Compound	Space group	Method	r2SCAN gap without SOC [eV]
triclinic Ga18H24O2	P-1	ML-r2SCAN	2.1
rhombohedral Sc3GaO6	R-3	ML-r2SCAN	5.1
orthorhombic C5H5Br2F3	Pbcn	ML-r2SCAN	4.8
C20H18I4N4O2	P-1	ML-r2SCAN	0.9